Neural-network predictions for possibly hypothetical materials:

Formula & Symmetry & System & Method & Remark & Result \\
\hline
BaYBrO3 & P63mc & neutral O vacancy, O-rich & ML-r²SCAN & - & defect formation energy 1.96 eV \\
Li2WS4 & I-42m & Sb_S & ML-r²SCAN+rVV10 with HSE06 band edges & further charges may be stable & transition level above valence band (0/-1) 1.99 eV \\
Al8SiO14 & Cm & - & ML-r²SCAN & - & shear modulus 96 GPa \\
Rb2RaTa2O7 & I4/mmm & - & ML-r²SCAN & - & static permittivity 38.5 \\
Sr6PtGa2 & P-62m & - & ML-r²SCAN & - & estimated band gap 0.00 eV \\
Ti2Ni-type Mg2Pd (111) surface & - & - & ML-r²SCAN+D3 & - & surface energy 1.01 J/m² \\
GaAs1−xSbx (x = 0.75)–Zn0.5625Cd0.25Mg0.1875Se heterointerface, coherently strained to (001)-oriented InP & - & - & ML-HSE06 with spin–orbit coupling & this method failed a lab check & hole barrier from the first layer into the second 1.65 eV \\
1L-PtTe2 on a Td-MoTe2 electrode & - & - & ML-r²SCAN+rVV10 & - & unrelaxed work of separation 0.28 J/m² \\
Mn4GeSe2 & P-3m1 & - & ML-r²SCAN+rVV10 & - & hole mass 1.25 m_e \\
KNa2Cl6 & P-31m & - & ML-r²SCAN+U+rVV10 & - & energy of formation -1.39 eV per atom \\
crystalline Cd–HfSiO4 interface & - & - & ML-r²SCAN & a learned potential made the glass & unrelaxed work of separation 0.22 J/m² \\
Y15Fe6SnGe13 & C2 & - & ML-r²SCAN & - & estimated band gap 0.00 eV \\
NiTiWO6 & P42nm & - & ML-r²SCAN+U+rVV10 & - & estimated band gap 2.40 eV \\
Na4Fe3Ge3O12(O3) & P-4 & - & ML-HSE & - & electronic permittivity 3.52 \\
Mg15Zr3ZnS22 & C2 & - & ML-r²SCAN+rVV10 & - & mean electron mass 1.21 electron masses \\
bilayer MnTe2 & - & - & ML-r²SCAN+rVV10 & this method failed a lab check & work of separation 0.384 J/m² \\
Mg7Ag5In (001) surface & Imm2 & - & ML-RPBE & - & adsorption energy of S by RPBE -1.60 eV \\
CsNa2Bi9C21 & Pm & Bi_Cs + Cs_Bi antisite pair, charge: 0 & ML-r²SCAN & - & energy to exchange two nearby atoms 2.86 eV \\
Al3Mg–ZrO2 interface & - & - & ML-r²SCAN & a learned potential made the glass & unrelaxed work of separation 2.03 J/m² \\
Ni6GaTe2 & I-4m2 & diffusion of interstitial tellurium, path: the easiest & ML-r²SCAN+rVV10 on a learned potential's paths & - & migration barrier 0.73 eV \\
amorphous Si74Li13P9Y4 oxide & - & - & ML-r²SCAN+rVV10 & a learned potential made the glass & Young's modulus 64 GPa \\
NiSi2/GaSb (001) Schottky junction & - & - & ML-r²SCAN & - & interface energy 0.88 J/m² \\
InAs1−xPx (x = 0.6875)–HgxZn1−xSe (x = 0.375) heterointerface, coherently strained to (001)-oriented GaSb & - & - & ML-HSE06 with spin–orbit coupling & this method failed a lab check & hole barrier from the first layer into the second 0.16 eV \\
Au (100) (Fm-3m)/Gd2Ti2O7 (110) (Fd-3m) interface & - & - & ML-r²SCAN+rVV10 with HSE06 band edges & this method failed a lab check; 4f levels left out & electron barrier 1.55 eV \\